ML-r2SCAN predicts that NaLi₃Mg₄As₄ in P4₂/nmc, No. 137 has a distance to the next valence band of 0.00 eV.